Please note that all values here are machine-learned estimates of the indicated method's results, not actual calculations or measurements. Some random noise has been added.

The entry for Si containing an interstitial Zr atom attached to a single S2V defect (remark: all defects neutral) records the ML-HSE06 stepwise interstitial binding energy as about 2.9 eV.
The predicted relaxed separation work for the Pb(001)/β-YF3-type YF3(001) stack with Zr at a dose of 2.3e14 cm^-2 between the layers (remark: this method failed a lab check: a work of adhesion's change between two substrates), using ML-r2SCAN+rVV10, is 0.8 J/m².
Modelling a single Na atom replacing Ga with an interstitial O atom as its nearest neighbour in wurtzite GaN with ML-HSE06, one finds that the pair binding energy (neutral charge states, negative if unbound) is 1.15 eV.
Based on ML-HSE06, the defect-pair binding energy for a pair of adjacent defects in CdTe comprising C occupying one Te site and a single S atom replacing Te (remark: all defects neutral) is estimated at 0.07 eV.
